Surrogate-model predictions

When L12 ScRh3(111) on top of cubic SrPd2(111) is calculated with ML-predicted r2SCAN+rVV10, the ideal work of separation (W_sep) is 2.82 J m⁻².
We ran ML-predicted r2SCAN+rVV10 on tetragonal Zr5Te4(110) on top of tetragonal InGaSb2(100) [zincblende (110)] (remark: this method failed a lab check: work of separation) and found that its ideal work of separation (W_sep) is 0.7 J m⁻².
We ran ML-predicted r2SCAN+rVV10 on inverse perovskite Ti3AlN(111) on top of tetragonal TaO2(100) and found that its ideal work of separation (W_sep) is 3.66 J m⁻².
When L12 ThRh3(110) on top of cubic AlAs(100) is calculated with ML-predicted r2SCAN+rVV10 (remark: this method failed a lab check: work of separation), the ideal work of separation (W_sep) is 3.46 J m⁻².
We ran ML-predicted r2SCAN+rVV10 on cubic ZnFe2O4(100) on top of hexagonal ZnS(10-10) [4H polytype] and found that its ideal work of separation (W_sep) is 0.95 J m⁻².
We ran ML-predicted r2SCAN+rVV10 on rhombohedral RbLuSe2(10-14) on top of cubic InP(110) and found that its ideal work of separation (W_sep) is 0.65 J m⁻².
When cubic RbBr(100) on top of cubic ZnSe(100) is calculated with ML-predicted r2SCAN+rVV10, the ideal work of separation (W_sep) is 0.32 J m⁻².
We ran ML-predicted r2SCAN+rVV10 on 1T-PtTe2(0001) on top of rhombohedral NaYS2(0001) (remark: this method failed a lab check: work of separation) and found that its ideal work of separation (W_sep) is 0.37 J m⁻².
We ran ML-predicted r2SCAN+rVV10 on InSe(0001) (P6_3/mmc) on top of low-temperature CrI3(0001) and found that its ideal work of separation (W_sep) is 0.26 J m⁻².
We ran ML-predicted r2SCAN+rVV10 on tetragonal AgLaOS(001) on top of orthorhombic BaCu2S2(100) and found that its ideal work of separation (W_sep) is 1.63 J m⁻².
When rhombohedral PdCoO2(01-12) on top of 3C-Ag(100) is calculated with ML-predicted r2SCAN+rVV10, the ideal work of separation (W_sep) is 1.64 J m⁻².
When P63/mmc Ta2AlC(0001) on Pm-3m TiRe(100) is calculated with ML-predicted r2SCAN+rVV10, the ideal work of separation (W_sep) is 5.96 J m⁻².
When tetragonal Hf2Ge(112) on top of cubic TbHg(111) is calculated with ML-predicted r2SCAN+rVV10, the ideal work of separation (W_sep) is 3.19 J m⁻².
We ran ML-predicted r2SCAN+rVV10 on Im-3 IrAs3(100) on Pnnm OsP2(101) and found that its ideal work of separation (W_sep) is 2.25 J m⁻².
When rhombohedral perovskite LaCuO3(01-12) on top of pyrochlore La2Sn2O7(100) is calculated with ML-predicted r2SCAN+rVV10 (remark: this method failed a lab check: work of separation), the ideal work of separation (W_sep) is 1.52 J m⁻².
When rhombohedral Ti5Al2C3(0001) on top of L12 PaIr3(100) is calculated with ML-predicted r2SCAN+rVV10, the ideal work of separation (W_sep) is 5.65 J m⁻².